Surrogate-model predictions for materials that may not exist

Within ML-r²SCAN, Rb2Ba2(CO3)3 (I2_13, cubic) is found to have a polaron-renormalized electron effective mass of 2.7 m0.
Within ML-r²SCAN, KSbB2O6 (Cc, monoclinic) is found to have a polaron-renormalized electron effective mass of 1.1 m0.
Within ML-r²SCAN, NaPr2(CN2)2F3 (C2/c, monoclinic) is found to have a polaron-renormalized electron effective mass of 2.9 m0.
Within ML-r²SCAN, ScIS (Pnma, orthorhombic) is found to have a polaron-renormalized electron effective mass of 2.3 m0.